Crystal; Space group; Method; Electronic part of the relative permittivity (εel)
monoclinic ordered CdSe1.5S0.5; Pm, #6; ML-HSE06; 7.73